A fitted model's guesses for real and hypothetical materials (not simulated directly).

ML-r2SCAN and r2SCAN+rVV10 run on ScGeTe3 in P-31m finished: electronic permittivity = 10.5
ML-DFT-r2SCAN run on K3BeCl5 in I4/mcm finished: electronic permittivity by r2SCAN = 2.49
ML-DFT-HSE06 run on C18H16N2O in P-1 finished: electronic permittivity = 3.03
ML-DFT-HSE06 run on TlAgHfS3 in P3m1 finished: electronic permittivity = 7.74
ML-DFT-r2SCAN run on HgGa2O4 in Fd-3m finished: electronic permittivity by r2SCAN = 4.96
ML-DFT-r2SCAN run on Li3ScP2 in I-42d finished: electronic permittivity by r2SCAN = 7.32
ML-r2SCAN and r2SCAN+rVV10 run on Th3Ni3Sb4 in P-1 finished: electronic permittivity = 23.6
ML-r2SCAN and r2SCAN+rVV10 run on LiP3 in I212121 finished: electronic permittivity = 7.88
ML-r2SCAN and r2SCAN+rVV10 run on PbHfS3 in Pnma finished: electronic permittivity = 8.00
ML-r2SCANh run on Cu2CdCl4 in P-42m finished: electronic permittivity = 3.51
ML-HSEsol run on RbMg4P3 in P4/mmm finished: electronic permittivity = 5.90
ML-DFT-HSE06 run on MnIn6Cu3S4O26 in P-1 finished: electronic permittivity = 3.44
ML-DFT-HSE06 run on BaMg2WN4 in Pmn21 finished: electronic permittivity = 4.77
ML-DFT-r2SCAN run on Ca2ZnN2 in C2/m finished: electronic permittivity = 6.00
ML-DFT-HSE06 run on Cs3VCl6 in P21/c finished: electronic permittivity = 2.70
ML-DFT-r2SCAN run on CH4O7P2Pu in P-1 finished: electronic permittivity = 3.13